Neither calculated nor measured, every value below is a machine-learned model's estimate of what the named method would find. Some random noise has been added.

Within the ML-DFT-r2SCAN approximation, the best-site segregation energy for indium at a site normally held by Ge at the boundary between Ge(110) and a film of HfGe (remark: an idealized interface) takes the value about -0.6 eV.
ML-DFT-r2SCAN | the NiGe/Si(001) interface with zinc at an interstitial site (remark: an idealized interface) | energy of segregation (dopant at the optimal interface site minus dopant in the semiconductor) | about -1.66 eV
This section concerns an extra molybdenum atom between lattice sites bound to a vacant site bordered by one S in substitutional positions in diamond-cubic germanium (Fd3̄m, cubic), whose trapping energy (energy released when the neutral cluster binds one more neutral interstitial) in ML-DFT-HSE06 is 3.2 eV.
Within the ML-DFT-HSE06 approximation, the pair binding energy (neutral defects, positive = bound) for the (As_O + Y_Ti) complex in antiferrodistortive TiSrO3 takes the value about 0.5 eV.
Checked the ML-DFT-HSE06 sequential binding energy (energy with which the preformed neutral cluster holds one further neutral interstitial) for iron at an interstitial site added to a monovacancy with four Bi substituted in its first shell in Ge and got about 1.0 eV.
In ML-DFT-HSE06, the complex binding energy for neutral pair from neutral constituents (> 0 is attractive) associated with Al in an interstitial position complexed with Li in an interstitial position (Alᵢ–Liᵢ) in tetragonal tin(II) oxide is 0.4 eV.
Property: pairwise binding energy; system: monolayer WSe2 with the tin-on-W substitution sitting right next to gold occupying one W site (remark: all defects neutral); ML-DFT-HSE06 value: 1.3 eV.
For a system consisting of the V_La–W_Al center in rhombohedral perovskite LaAlO₃, the ML-DFT-HSE06 binding energy for neutral defects (isolated defects minus complex) is 2.43 eV.
For the vacancy–Cl complex (V_O–Cl_i) in cuprite red copper oxide, the E_b (energy released on pairing) for neutral defects at the ML-DFT-HSE06 level of theory is 1.7 eV.
System: Ru_i-Bi_O in tetragonal SrTiO3 (I4/mcm, No. 140); functional: ML-DFT-HSE06; E_b for neutral defects (energy released on pairing): 3.0 eV.
